Machine-learning estimates.

When a Ga₀.₁₈₇₅In₀.₈₁₂₅Sb/AlSb heterostructure on CdS₀.₁₈₇₅Te₀.₈₁₂₅(110) is calculated with ML-HSE06+SOC (remark: this method failed a lab check), the valence-band edge of In₀.₈₁₂₅Ga₀.₁₈₇₅Sb above that of AlSb is 0.44 eV.
When a Ge₀.₉₃₇₅Si₀.₀₆₂₅/Ge₀.₈₄₃₇₅Si₀.₁₅₆₂₅ heterostructure on Si₀.₂₅Ge₀.₇₅(001) is calculated with ML-HSE06+SOC (remark: this method failed a lab check), the valence-band edge of Si₀.₀₆₂₅Ge₀.₉₃₇₅ above that of Si₀.₁₅₆₂₅Ge₀.₈₄₃₇₅ is 0.10 eV.
When a Ga₀.₅₆₂₅In₀.₄₃₇₅Sb/In₀.₁₂₅Al₀.₈₇₅As₀.₄₃₇₅Sb₀.₅₆₂₅ heterostructure on AlP₀.₁₈₇₅Sb₀.₈₁₂₅(001) is calculated with ML-HSE06+SOC (remark: this method failed a lab check), the valence-band edge of In₀.₄₃₇₅Ga₀.₅₆₂₅Sb above that of In₀.₁₂₅Al₀.₈₇₅As₀.₄₃₇₅Sb₀.₅₆₂₅ is 0.83 eV.
We ran ML-HSE06+SOC on an In₀.₂₅Ga₀.₇₅As₀.₆₈₇₅Sb₀.₃₁₂₅/Mg₀.₂₅Cd₀.₇₅S heterostructure on GaSb(001) (remark: this method failed a lab check) and found that its valence-band edge of In₀.₂₅Ga₀.₇₅As₀.₆₈₇₅Sb₀.₃₁₂₅ above that of Cd₀.₇₅Mg₀.₂₅S is 1.74 eV.
When a Cd₀.₃₇₅Hg₀.₆₂₅Te/Cd₀.₅₆₂₅Zn₀.₄₃₇₅Te heterostructure on CdSe(001) is calculated with ML-HSE06+SOC (remark: this method failed a lab check), the valence-band edge of Hg₀.₆₂₅Cd₀.₃₇₅Te above that of Zn₀.₄₃₇₅Cd₀.₅₆₂₅Te is 0.40 eV.
When Al0.8125Ga0.1875P/In0.125Ga0.875P on GaP(110) is calculated with ML-HSE06+SOC (remark: this method failed a lab check), the valence-band edge of Al₀.₈₁₂₅Ga₀.₁₈₇₅P above that of In₀.₁₂₅Ga₀.₈₇₅P is -0.56 eV.
When a Ga₀.₅In₀.₅P/Ga₀.₁₈₇₅Al₀.₈₁₂₅As heterostructure on GaAs(001) is calculated with ML-HSE06+SOC (remark: this method failed a lab check), the valence-band edge of In₀.₅Ga₀.₅P above that of Al₀.₈₁₂₅Ga₀.₁₈₇₅As is -0.02 eV.
When a ZnS₀.₂₅Se₀.₅₆₂₅Te₀.₁₈₇₅/Zn₀.₇₅Cd₀.₂₅S₀.₆₂₅Se₀.₃₇₅ heterostructure on GaAs(001) is calculated with ML-HSE06+SOC (remark: this method failed a lab check), the valence-band edge of ZnS₀.₂₅Se₀.₅₆₂₅Te₀.₁₈₇₅ above that of Zn₀.₇₅Cd₀.₂₅S₀.₆₂₅Se₀.₃₇₅ is 0.56 eV.
We ran ML-HSE06+SOC on a Sn₀.₀₉₃₇₅Ge₀.₉₀₆₂₅/Ge₀.₁₅₆₂₅Si₀.₈₄₃₇₅ heterostructure on GaAs(001) (remark: this method failed a lab check) and found that its valence-band edge of Ge₀.₉₀₆₂₅Sn₀.₀₉₃₇₅ above that of Si₀.₈₄₃₇₅Ge₀.₁₅₆₂₅ is 0.73 eV.
We ran ML-HSE06+SOC on an Al₀.₁₂₅Ga₀.₈₇₅As₀.₈₇₅Sb₀.₁₂₅/Ga₀.₃₇₅In₀.₆₂₅As heterostructure on InP(110) (remark: this method failed a lab check) and found that its valence-band edge of Al₀.₁₂₅Ga₀.₈₇₅As₀.₈₇₅Sb₀.₁₂₅ above that of In₀.₆₂₅Ga₀.₃₇₅As is 0.12 eV.
When an Al₀.₆₈₇₅Ga₀.₃₁₂₅As₀.₇₅Sb₀.₂₅/GaSb₀.₁₂₅As₀.₈₇₅ heterostructure on Al₀.₈₇₅Ga₀.₁₂₅As(110) is calculated with ML-HSE06+SOC (remark: this method failed a lab check), the valence-band edge of Al₀.₆₈₇₅Ga₀.₃₁₂₅As₀.₇₅Sb₀.₂₅ above that of GaAs₀.₈₇₅Sb₀.₁₂₅ is -0.15 eV.
When a Hg₀.₁₈₇₅Cd₀.₁₂₅Mg₀.₆₈₇₅S/In₀.₂₅Ga₀.₇₅As₀.₈₇₅Sb₀.₁₂₅ heterostructure on InP(001) is calculated with ML-HSE06+SOC (remark: this method failed a lab check), the valence-band edge of Hg₀.₁₈₇₅Cd₀.₁₂₅Mg₀.₆₈₇₅S above that of In₀.₂₅Ga₀.₇₅As₀.₈₇₅Sb₀.₁₂₅ is -1.79 eV.
We ran ML-HSE06+SOC on GaN/In0.3125Al0.6875N on AlN(0001) (remark: this method failed a lab check) and found that its valence-band edge of GaN above that of In₀.₃₁₂₅Al₀.₆₈₇₅N is -0.04 eV.
When an InP₀.₉₃₇₅As₀.₀₆₂₅/Ga₀.₃₁₂₅Al₀.₆₈₇₅Sb heterostructure on InAs(001) is calculated with ML-HSE06+SOC (remark: this method failed a lab check), the valence-band edge of InAs₀.₀₆₂₅P₀.₉₃₇₅ above that of Al₀.₆₈₇₅Ga₀.₃₁₂₅Sb is -0.60 eV.
When In0.375Ga0.625As0.8125Sb0.1875/GaAs0.9375P0.0625 on GaAs(001) is calculated with ML-HSE06+SOC (remark: this method failed a lab check), the valence-band edge of In₀.₃₇₅Ga₀.₆₂₅As₀.₈₁₂₅Sb₀.₁₈₇₅ above that of GaAs₀.₉₃₇₅P₀.₀₆₂₅ is 0.48 eV.
When a Cd₀.₆₈₇₅Zn₀.₃₁₂₅Se/In₀.₁₂₅Ga₀.₈₇₅As₀.₈₇₅Sb₀.₁₂₅ heterostructure on In₀.₁₂₅Al₀.₈₇₅As(001) is calculated with ML-HSE06+SOC (remark: this method failed a lab check), the valence-band edge of Zn₀.₃₁₂₅Cd₀.₆₈₇₅Se above that of In₀.₁₂₅Ga₀.₈₇₅As₀.₈₇₅Sb₀.₁₂₅ is -0.91 eV.
When Al0.6875Ga0.3125P/GaAs0.5625P0.4375 on Al0.3125Ga0.6875P(001) is calculated with ML-HSE06+SOC (remark: this method failed a lab check), the valence-band edge of Al₀.₆₈₇₅Ga₀.₃₁₂₅P above that of GaAs₀.₅₆₂₅P₀.₄₃₇₅ is -0.85 eV.
When a GaP₀.₆₈₇₅As₀.₃₁₂₅/Al₀.₆₈₇₅In₀.₃₁₂₅P heterostructure on Al₀.₃₁₂₅Ga₀.₆₈₇₅P(001) is calculated with ML-HSE06+SOC (remark: this method failed a lab check), the valence-band edge of GaAs₀.₃₁₂₅P₀.₆₈₇₅ above that of In₀.₃₁₂₅Al₀.₆₈₇₅P is 0.49 eV.
When a Ge₀.₈₇₅Si₀.₁₂₅/Ge heterostructure on Si₀.₆₅₆₂₅Ge₀.₃₄₃₇₅(001) is calculated with ML-HSE06+SOC (remark: this method failed a lab check), the valence-band edge of Si₀.₁₂₅Ge₀.₈₇₅ above that of Ge is -0.13 eV.
We ran ML-HSE06+SOC on In0.5Ga0.5As/GaAs0.6875Sb0.3125 on InP(110) (remark: this method failed a lab check) and found that its valence-band edge of In₀.₅Ga₀.₅As above that of GaAs₀.₆₈₇₅Sb₀.₃₁₂₅ is -0.33 eV.
We ran ML-HSE06+SOC on a MgSe₀.₆₈₇₅S₀.₃₁₂₅/Ga₀.₁₂₅In₀.₈₇₅As heterostructure on GaSb(001) (remark: this method failed a lab check) and found that its valence-band edge of MgS₀.₃₁₂₅Se₀.₆₈₇₅ above that of In₀.₈₇₅Ga₀.₁₂₅As is -1.72 eV.
We ran ML-HSE06+SOC on an Al₀.₃₇₅Ga₀.₆₂₅As₀.₅₆₂₅Sb₀.₄₃₇₅/In₀.₈₇₅Ga₀.₁₂₅As₀.₅₆₂₅P₀.₄₃₇₅ heterostructure on GaAs(001) (remark: this method failed a lab check) and found that its valence-band edge of Al₀.₃₇₅Ga₀.₆₂₅As₀.₅₆₂₅Sb₀.₄₃₇₅ above that of In₀.₈₇₅Ga₀.₁₂₅As₀.₅₆₂₅P₀.₄₃₇₅ is 0.37 eV.
When a Mg₀.₁₂₅Cd₀.₁₈₇₅Zn₀.₆₈₇₅O/Zn₀.₉₃₇₅Cd₀.₀₆₂₅O heterostructure on CdO(10−10) is calculated with ML-HSE06+SOC (remark: this method failed a lab check), the valence-band edge of Mg₀.₁₂₅Cd₀.₁₈₇₅Zn₀.₆₈₇₅O above that of Cd₀.₀₆₂₅Zn₀.₉₃₇₅O is -0.12 eV.
When GaN/Cd0.1875Zn0.8125O on ZnO(0001) is calculated with ML-HSE06+SOC (remark: this method failed a lab check), the valence-band edge of GaN above that of Cd₀.₁₈₇₅Zn₀.₈₁₂₅O is -0.12 eV.
When an Al₀.₅₆₂₅Ga₀.₄₃₇₅As₀.₆₈₇₅Sb₀.₃₁₂₅/MgS₀.₃₇₅Se₀.₄₃₇₅Te₀.₁₈₇₅ heterostructure on GaAs(001) is calculated with ML-HSE06+SOC (remark: this method failed a lab check), the valence-band edge of Al₀.₅₆₂₅Ga₀.₄₃₇₅As₀.₆₈₇₅Sb₀.₃₁₂₅ above that of MgS₀.₃₇₅Se₀.₄₃₇₅Te₀.₁₈₇₅ is 1.57 eV.
We ran ML-HSE06+SOC on an AlAs₀.₆₂₅P₀.₁₈₇₅Sb₀.₁₈₇₅/Si₀.₄₆₈₇₅Ge₀.₄₃₇₅Sn₀.₀₉₃₇₅ heterostructure on GaAs(110) (remark: this method failed a lab check) and found that its valence-band edge of AlAs₀.₆₂₅P₀.₁₈₇₅Sb₀.₁₈₇₅ above that of Si₀.₄₆₈₇₅Ge₀.₄₃₇₅Sn₀.₀₉₃₇₅ is -0.67 eV.
We ran ML-HSE06+SOC on a MgS/Ga₀.₃₇₅In₀.₆₂₅P heterostructure on Zn₀.₆₂₅Cd₀.₃₇₅Se(001) (remark: this method failed a lab check) and found that its valence-band edge of MgS above that of In₀.₆₂₅Ga₀.₃₇₅P is -1.95 eV.
When a Ga₀.₈₁₂₅Al₀.₁₈₇₅N/In₀.₂₅Al₀.₆₈₇₅Ga₀.₀₆₂₅N heterostructure on GaN(0001) is calculated with ML-HSE06+SOC (remark: this method failed a lab check), the valence-band edge of Al₀.₁₈₇₅Ga₀.₈₁₂₅N above that of In₀.₂₅Al₀.₆₈₇₅Ga₀.₀₆₂₅N is 0.01 eV.
We ran ML-HSE06+SOC on a Ge₀.₈₇₅Si₀.₁₂₅/Sn₀.₀₃₁₂₅Ge₀.₉₆₈₇₅ heterostructure on In₀.₆₂₅Al₀.₃₇₅As(001) (remark: this method failed a lab check) and found that its valence-band edge of Si₀.₁₂₅Ge₀.₈₇₅ above that of Ge₀.₉₆₈₇₅Sn₀.₀₃₁₂₅ is -0.05 eV.
We ran ML-HSE06+SOC on Zn0.1875Cd0.8125Se/In0.375Al0.625As on ZnS0.375Te0.625(110) (remark: this method failed a lab check) and found that its valence-band edge of Zn₀.₁₈₇₅Cd₀.₈₁₂₅Se above that of In₀.₃₇₅Al₀.₆₂₅As is -0.50 eV.
We ran ML-HSE06+SOC on an Al₀.₈₇₅In₀.₁₂₅P/In₀.₁₂₅Ga₀.₈₇₅P₀.₈₁₂₅Sb₀.₁₈₇₅ heterostructure on In₀.₀₆₂₅Al₀.₉₃₇₅P(001) (remark: this method failed a lab check) and found that its valence-band edge of In₀.₁₂₅Al₀.₈₇₅P above that of In₀.₁₂₅Ga₀.₈₇₅P₀.₈₁₂₅Sb₀.₁₈₇₅ is -1.09 eV.
When an Al₀.₆₈₇₅In₀.₃₁₂₅As/Al₀.₆₈₇₅Ga₀.₃₁₂₅As₀.₆₂₅Sb₀.₃₇₅ heterostructure on InP(001) is calculated with ML-HSE06+SOC (remark: this method failed a lab check), the valence-band edge of In₀.₃₁₂₅Al₀.₆₈₇₅As above that of Al₀.₆₈₇₅Ga₀.₃₁₂₅As₀.₆₂₅Sb₀.₃₇₅ is -0.36 eV.